{"formula": "Al0.47Ta0.23Si0.19Y0.11O1.825 glass", "xc": "ML-DFT (r2SCAN)", "remark": "a learned potential made the glass", "predicted band gap (tail states included) [eV]": 3.99}
{"formula": "Si0.61Ta0.32Al0.07OxNy glass (N/(N+O) = 0.07)", "xc": "an ML model of a learned potential", "dens. [g/cc]": 3.86}